| crystal | space group | method | remark | result |
|---|---|---|---|---|
| amorphous Mn<sub>0.8</sub>Al<sub>0.2</sub>O<sub>1.1</sub> on a Si substrate | - | ML-r2SCAN with hybrid band edges | a learned potential made the glass; this method failed a lab check | CBO (Mn<sub>0.8</sub>Al<sub>0.2</sub>O<sub>1.1</sub> relative to Si) 0.71 eV |
| HfTi<sub>2</sub>O (hafnium titanium oxide) | Cmmm | ML-r2SCAN | - | Drude plasma energy ħΩ_p 3.79 eV |
| Li<sub>2</sub>Pd(OH)<sub>6</sub> | P-3 | ML-r2SCAN+rVV10 | - | effective mass (holes) 3.5 m_0 |
| Cu3Au(111) on SiO2(101) (α-cristobalite structure) | - | ML-r2SCAN+rVV10 | this method failed a lab check | separation work 0.32 J/m2 |